# Output of a DFT surrogate (not calculations)

[ML-r2SCAN meta-GGA] γ-Ba4O9Ta2 in P63/m, no. 176: hole mass = 7.2 m_e
[ML-r2SCAN+rVV10] two-layer (IO)2SeO4 slab (remark: this method failed a lab check): work of separation = 0.385 J/m²
[ML-r2SCAN meta-GGA] AlCr2InZr4 in P-4m2, no. 115, (111) surface: surface energy = 1.80 J/m²
[ML-r2SCAN with HSE06 band edges] AgInS2 in I-42d, interstitial In, in the growth that favours it most (remark: further charges may be stable): formation energy with Fermi level in mid gap = 2.21 eV
[ML-r2SCAN+rVV10 with HSE06 band edges] Zr(0001)/zircon-structured ScPO4(100): electron barrier = 1.67 eV
[ML-HSE06 hybrid DFT] olivine-type calcium thiosilicate, Cl substituting for S (remark: further charges may be stable): transition level above valence band (+1/0) = 2.89 eV
[ML-r2SCAN+rVV10] δ-Ni2Si(100)/monoclinic MgMoO4(110) interface (remark: this method failed a lab check): work of separation = 1.05 J/m²
[ML-r2SCAN meta-GGA] CaLaRh4 in F-43m, (110) surface: work function = 3.53 eV